Surrogate-model predictions for possibly hypothetical materials (not simulated directly)

B2 Ge1 Ti1 V4 (#140) by ML-r2SCAN → absolute value of the spin polarization at EF 0.8 %
Al1 C2 Mn4 P1 (#187) by ML-r2SCAN → interband contribution to ε2 at 1.5 eV 27.3
Ag3 Ba2 In4 Pd1 (#115) by ML-r2SCAN → R(650 nm) 72.1 %
Tl4Sn4(C2O4)3F6 (P-1) by ML-r2SCAN → predicted rate of change of the minimum vertical gap with the natural logarithm of volume 4.23 eV